Calculated results with some random noise added

approximate HSE06 gives a Sn–Li defect pair ($\mathrm{Sn_{Hf}}$–$\mathrm{Li_{i}}$) in monoclinic hafnium dioxide an association energy (> 0 is attractive) for Fermi level at the host's own trapped hole's level of 0.36 eV. approximate HSE06 gives a Be–Be defect pair ($\mathrm{Be_{In}}$–$\mathrm{Be_{In}}$) in zinc blende indium(III) phosphide (remark: the host may rearrange around Be_In–Be_In(0)) an association energy (> 0 is attractive) for $\mathrm{Be_{In}}^{-}$ + $\mathrm{Be_{In}}^{-}$ + 2 h⁺ ⇌ ($\mathrm{Be_{In}}$–$\mathrm{Be_{In}}$)$^{0}$ of 0.62 eV. approximate r²SCAN predicts that diffusion of interstitial Si in wurtzite aluminium nitride (q = 0) has a ΔE$_m$ for migration in the (0 0 1) plane of 0.54 eV. approximate HSE06 predicts that an Y–vacancy defect pair ($\mathrm{Y_{Al}}$–$\mathrm{V_{O}}$) in alpha-aluminium oxide has a double donor level (2+/+) above E$_v$ of 4.12 eV.